Properties predicted by machine learning for possibly hypothetical materials (not simulated directly):

## WB2 on BeTe(001)
ML-r2SCAN meta-GGA results
interface energy: 1.9 J/m²

## ScNi on SiGe (100)
ML-r2SCAN meta-GGA results
interface energy: -0.5 J/m²

## VSb2 on O-terminated diamond(111)
ML-r2SCAN meta-GGA results
interface energy: -3.8 J/m²

## W2B on Si (110)
ML-r2SCAN meta-GGA results
interface energy: 1.5 J/m²

## CaSi on BAs (001)
ML-r2SCAN meta-GGA results
interface energy: -0.3 J/m²

## Hf4CuSi4 on 3C-SiC(001)
ML-r2SCAN meta-GGA results
interface energy: 2.1 J/m²

## ScSe on SiGe (100)
ML-r2SCAN meta-GGA results
interface energy: 0.4 J/m²

## MoNi3 on ZnO(10-10)
ML-r2SCAN meta-GGA results
interface energy: 1.9 J/m²